Estimates for ideal, clean interfaces

{"compound": "Zr(0001) on SiO2(111) (α-cristobalite structure)", "method": "ML-predicted r2SCAN+rVV10", "remark": "this method failed a lab check: a work of adhesion's change between two substrates", "work of separation [J/m²]": 2.22}
{"compound": "C2/m TaSb2(001) on P2/c InTaO4(110)", "method": "ML-predicted r2SCAN+rVV10", "remark": "this method failed a lab check: work of separation", "work of separation [J/m²]": 2.34}
{"compound": "Sc(0001) on MgTiO3(10−14) (ilmenite structure)", "method": "ML-predicted r2SCAN+rVV10", "remark": "this method failed a lab check: a work of adhesion's change between two substrates", "work of separation [J/m²]": 2.17}
{"compound": "tetragonal Zr3Te(110) on a tetragonal TaAs(103) substrate", "method": "ML-predicted r2SCAN+rVV10", "work of separation [J/m²]": 3.52}
{"compound": "orthorhombic PbBr2(101) on a zinc-blende AgI(110) substrate", "method": "ML-predicted r2SCAN+rVV10", "work of separation [J/m²]": 0.33}
{"compound": "InSe(0001) [P63/mmc] on a cubic ThO2(111) substrate", "method": "ML-predicted r2SCAN+rVV10", "work of separation [J/m²]": 0.48}
{"compound": "I4/mcm Pt3Ge(112) on Fd-3m MgAl2O4(110)", "method": "ML-predicted r2SCAN+rVV10", "remark": "this method failed a lab check: work of separation", "work of separation [J/m²]": 1.28}
{"compound": "tetragonal BaO2(001) on a cubic Cu3NbS4(110) substrate", "method": "ML-predicted r2SCAN+rVV10", "work of separation [J/m²]": 0.55}